Estimated by a model fitted to DFT

BaNbO₃ (110) on a ZnO (11-20) substrate by ML-estimated r2SCAN+rVV10 (remark: this method failed a lab check: work of separation) => work of separation (WoS) 1.5 J/m^2
Ta₂Si (112) on a Li (111) substrate by ML-estimated r2SCAN+rVV10 => work of separation (WoS) 2.3 J/m^2
Mg₂Si (111) on a cubic GaN (110) substrate by ML-estimated r2SCAN+rVV10 => work of separation (WoS) 1.3 J/m^2
AlB2-type YSi₂ (11-20) on a NbAs (103) substrate by ML-estimated r2SCAN+rVV10 => work of separation (WoS) 1.6 J/m^2
Y₄C₅ (100) on an InSiTe₃ (0001) substrate by ML-estimated r2SCAN+rVV10 (remark: this method failed a lab check: work of separation) => work of separation (WoS) 1.2 J/m^2
Nb (100) on a Mg₃NF₃ (100) substrate by ML-estimated r2SCAN+rVV10 (remark: this method failed a lab check: work of separation) => work of separation (WoS) 1.3 J/m^2
R-3m NaErS2(10-14) on R-3m NaLuS2(10-14) by ML-estimated r2SCAN+rVV10 => work of separation (WoS) 1.3 J/m^2
BaSiF₆ (10-10) on a Sr₃SiO (010) substrate by ML-estimated r2SCAN+rVV10 => work of separation (WoS) 1.1 J/m^2
Rh (111) on a cubic PbTiO₃ (110) substrate by ML-estimated r2SCAN+rVV10 (remark: this method failed a lab check: work of separation) => work of separation (WoS) 1.6 J/m^2
Im-3m Fe(110) on P4/mbm V3B2(110) by ML-estimated r2SCAN+rVV10 => work of separation (WoS) 5.4 J/m^2
Pt₂Si (101) on a Ti₂N (110) substrate by ML-estimated r2SCAN+rVV10 => work of separation (WoS) 4.5 J/m^2
NbPd₃ (112) on a rhombohedral LaAlO₃ (0001) substrate by ML-estimated r2SCAN+rVV10 (remark: this method failed a lab check: work of separation) => work of separation (WoS) 1.6 J/m^2
Pd₂B (101) on a ZrSe₂ (0001) substrate by ML-estimated r2SCAN+rVV10 (remark: this method failed a lab check: work of separation) => work of separation (WoS) 0.8 J/m^2
HfMo₂ (110) on a ThTe (110) substrate by ML-estimated r2SCAN+rVV10 => work of separation (WoS) 3 J/m^2
P42/mnm IrO2(100) on Fddd TiGe2(010) by ML-estimated r2SCAN+rVV10 => work of separation (WoS) 3.8 J/m^2
PdCu₃ (100) on an YGe (010) substrate by ML-estimated r2SCAN+rVV10 => work of separation (WoS) 2.8 J/m^2
Ti₅Te₄ (100) on a Th (100) substrate by ML-estimated r2SCAN+rVV10 => work of separation (WoS) 1.3 J/m^2
Pm-3n Mo3Ge(100) on Cmcm FeAl6(111) by ML-estimated r2SCAN+rVV10 => work of separation (WoS) 4.1 J/m^2
LaSe (100) on a BiF₃ (100) substrate by ML-estimated r2SCAN+rVV10 (remark: this method failed a lab check: work of separation) => work of separation (WoS) 1.2 J/m^2
Cr (110) coating on MoSi₂ (110) by ML-estimated r2SCAN+rVV10 (remark: this method has passed no lab check, and failed one on pairs that react) => interfacial cleavage energy 4.5 J/m^2
I4/mcm Nb5Si3(110) on Pm-3m TiRu(110) by ML-estimated r2SCAN+rVV10 => work of separation (WoS) 4.2 J/m^2
PrCd (100) on a Bi₂TeO₅ (100) substrate by ML-estimated r2SCAN+rVV10 (remark: this method failed a lab check: work of separation) => work of separation (WoS) 3.6 J/m^2
RuAl (110) coating on W₅Si₃ (101) by ML-estimated r2SCAN+rVV10 (remark: this method has passed no lab check, and failed one on pairs that react) => interfacial cleavage energy 4.3 J/m^2
PtIn₂ (110) on a CdCN₂ (01-12) substrate by ML-estimated r2SCAN+rVV10 (remark: this method failed a lab check: work of separation) => work of separation (WoS) 0.7 J/m^2
MoSi₂ (110) on an Al (111) substrate by ML-estimated r2SCAN+rVV10 => work of separation (WoS) 2.5 J/m^2
Mo₅Si₃ (100) on a Pr (0001) substrate by ML-estimated r2SCAN+rVV10 => work of separation (WoS) 3.1 J/m^2
YPo (100) on a HfO₂ (001) [Pbca] substrate by ML-estimated r2SCAN+rVV10 (remark: this method failed a lab check: work of separation) => work of separation (WoS) 1.3 J/m^2
TbZn (100) on a Co₂B (110) substrate by ML-estimated r2SCAN+rVV10 => work of separation (WoS) 4.2 J/m^2
ZrMo₂ (111) on a TaSi₂ (10-11) substrate by ML-estimated r2SCAN+rVV10 => work of separation (WoS) 4.8 J/m^2
SrZn₂As₂ (10-11) on a ZnCN₂ (110) substrate by ML-estimated r2SCAN+rVV10 => work of separation (WoS) 0.5 J/m^2
Bi₂Ir₂O₇ (110) on a Rb₂PtCl₆ (110) substrate by ML-estimated r2SCAN+rVV10 (remark: this method failed a lab check: work of separation) => work of separation (WoS) 0.8 J/m^2
Ba₄Sb₂O (001) on a SrO (100) substrate by ML-estimated r2SCAN+rVV10 => work of separation (WoS) 0.6 J/m^2